Estimates for ideal, clean interfaces

## CuZn(110) deposited on SnO2(110)
estimated r²SCAN+rVV10 results
remark: this method failed a lab check: a work of adhesion's change between two substrates
W_sep: 1.63 J/m²

## FePt(001) [P4/mmm] grown on LaCuOS(102) [P4/nmm]
estimated r²SCAN+rVV10 results
remark: this method failed a lab check: work of separation
W_sep: 2.05 J/m²

## NdMg2(110) [Fd-3m] grown on Cs2TeCl6(110) [Fm-3m]
estimated r²SCAN+rVV10 results
remark: this method failed a lab check: work of separation
W_sep: 2 J/m²

## P4/mbm Mo3B2(201) on Fm-3m ThGe(100)
estimated r²SCAN+rVV10 results
W_sep: 2.94 J/m²

## Re(10-10) [P63/mmc] grown on CuAu(101) [P4/mmm]
estimated r²SCAN+rVV10 results
W_sep: 3.82 J/m²

## P4/mmm MnIr(110) on Fm-3m KBr(110)
estimated r²SCAN+rVV10 results
remark: this method failed a lab check: work of separation
W_sep: 0.59 J/m²

## Fm-3m TmN(100) on F-43m BeSe(100)
estimated r²SCAN+rVV10 results
W_sep: 1.25 J/m²

## Mo(110) on Bi2O3(010) (bismite structure)
estimated r²SCAN+rVV10 results
remark: this method failed a lab check: a work of adhesion's change between two substrates
W_sep: 1.52 J/m²

## ScB2(0001) [P6/mmm] grown on InSe(0001) [R3m]
estimated r²SCAN+rVV10 results
remark: this method failed a lab check: work of separation
W_sep: 1.94 J/m²

## NbGa3(001) [I4/mmm] grown on VRh3(111) [Pm-3m]
estimated r²SCAN+rVV10 results
W_sep: 4.18 J/m²

## MgCN2(01-12) [R-3m] grown on La2GeI2(0001) [R-3m]
estimated r²SCAN+rVV10 results
W_sep: 0.23 J/m²

## Al3Sc(111) on Ta-ended Ta2N(0001) (ε-Fe2N structure)
estimated r²SCAN+rVV10 results
remark: this method has passed no lab check, and failed one on pairs that react
W_sep: 4.47 J/m²